Machine-learning estimates, not calculations

m-hafnia, pair made of a P atom occupying an O lattice site and the N interstitial
functional: surrogate DFT-HSE06
binding energy (positive if they attract) (P_O(+5) + N_i(+3) → P_O–N_i(+8)): -1.08 eV

alpha-calcium fluoride, pair made of a C atom occupying a Ca lattice site and an I atom occupying a F lattice site
functional: ML-estimated DFT-HSE06
binding energy (positive if they attract) (C_Ca(+3) + I_F(+3) → C_Ca–I_F(+6)): -0.01 eV

diamond-cubic germanium, pair made of substitutional Te and substitutional Te
functional: ML-estimated DFT-HSE06
binding energy (positive if they attract) (Te_Ge(+2) + Te_Ge(+2) + 2 e⁻ → Te_Ge–Te_Ge(+2)): -0.13 eV

zinc-blende Si0.5Ge0.5 (space group F-43m), pair made of an Au atom occupying a Si lattice site and a Sb atom occupying a Si lattice site, ordered alloy structure
functional: estimated DFT-HSE06
remark: shallow levels aren't counted
transition level below conduction band (+1/0): 0.97 eV

diamond cubic silicon (space group Fd-3m), pair made of substitutional Ag and substitutional Zn
functional: surrogate DFT-HSE06
binding energy (positive if they attract) (between neutral defects): 1.8 eV

α-quartz germania (space group P3_121), pair made of a La atom occupying a Ge lattice site and a Na atom occupying a Ge lattice site
functional: estimated DFT-HSE06
binding energy (positive if they attract) (between neutral defects): 2.72 eV

bixbyite indium(III) oxide (space group Ia-3), pair made of a Cu atom occupying an In lattice site and the F interstitial
functional: surrogate DFT-HSE06
binding energy (positive if they attract) (between neutral defects): 0.56 eV

sapphire (aluminum oxide), pair made of an As atom occupying an O lattice site and a Li atom occupying an Al lattice site
functional: ML-estimated DFT-HSE06
binding energy (positive if they attract) (between neutral defects): 4.54 eV

2H-aluminum nitride, pair made of a Li atom occupying an Al lattice site and interstitial N
functional: surrogate DFT-HSE06
remark: shallow levels aren't counted
transition level above valence band (-2/-3): 4.35 eV

alpha-quartz silica (space group P3_221), pair made of an As atom occupying a Si lattice site and a Ba atom occupying a Si lattice site
functional: ML-estimated DFT-HSE06
binding energy (positive if they attract) (Fermi level at the valence band's top): -0.17 eV

zinc-blende aluminum arsenide (space group F-43m), pair made of a Be atom occupying an Al lattice site and the vanadium interstitial
functional: ML-estimated DFT-HSE06
remark: shallow levels aren't counted
transition level above valence band (+1/0): 1.11 eV

bixbyite yttria, Va(Y)-mediated Hf(Y) diffusion, q=-2
functional: ML-estimated DFT-r2SCAN
migration barrier: 3.19 eV